Task: estimate the ML-hybrid DFT (HSE06) result for P vacancy in Ca2ZnAsP (space group P21/m) (remark: further charges may be stable).
Answer: transition level above valence band (+1/0) 1.06 eV

Q: What does ML-hybrid DFT (HSE06) give for nitrogen-site carbon (C_N) in monoclinic Sr2VN3 (space group No. 15) (remark: further charges may be stable)?
A: The transition level above valence band (+1/0) is 0.45 eV.

Q: What does ML-r²SCAN with HSE06 band edges give for a hydrogen interstitial (H_i) in cubic KMgF3 (potassium magnesium fluoride) (space group No. 221) (remark: further charges may be stable)?
A: The transition level above valence band (+1/0) is 6.43 eV.

Task: estimate the ML-hybrid DFT (HSE06) result for a hydrogen interstitial (H_i) in tetragonal CdMoTeO6 (cadmium telluromolybdate) (space group No. 113) (remark: further charges may be stable).
Answer: transition level above valence band (+1/0) 3.00 eV

Task: estimate the ML-hybrid DFT (HSE06) result for a dysprosium antisite on the titanium site (Dy_Ti) in monoclinic NaDyTi2O6 (space group No. 6) (remark: further charges may be stable; 4f levels left out).
Answer: transition level above valence band (+1/0) 0.46 eV

Q: What does ML-hybrid DFT (HSE06) give for cadmium-site lanthanum (La_Cd) in tetragonal MgCd4S5 (space group No. 82) (remark: further charges may be stable)?
A: The transition level above valence band (+1/0) is 2.58 eV.

Task: estimate the ML-hybrid DFT (HSE06) result for Li on Ti's site in NaLi3TiO4 (space group I41/a) (remark: further charges may be stable).
Answer: transition level above valence band (+1/0) 1.73 eV

Task: estimate the ML-hybrid DFT (HSE06) result for zinc-site chromium (Cr_Zn) in monoclinic MgZn7O8 (space group No. 8) (remark: further charges may be stable).
Answer: transition level above valence band (+1/0) 2.33 eV

Task: estimate the ML-hybrid DFT (HSE06) result for scandium-site zirconium (Zr_Sc) in orthorhombic Sc2HfS5 (space group No. 63) (remark: further charges may be stable).
Answer: transition level above valence band (+1/0) 2.13 eV

Task: estimate the ML-r²SCAN with HSE06 band edges result for a vanadium antisite on the magnesium site in orthorhombic AgMgVSe4 (space group No. 62) (remark: further charges may be stable).
Answer: transition level above valence band (+1/0) 0.63 eV

Task: estimate the ML-hybrid DFT (HSE06) result for nitrogen-site phosphorus (P_N) in 3C-aluminum nitride (remark: further charges may be stable).
Answer: transition level above valence band (+1/0) 1.08 eV

Task: estimate the ML-hybrid DFT (HSE06) result for As on Na's site in CsNaMg2As2 (space group P4mm) (remark: further charges may be stable).
Answer: transition level above valence band (+1/0) 0.68 eV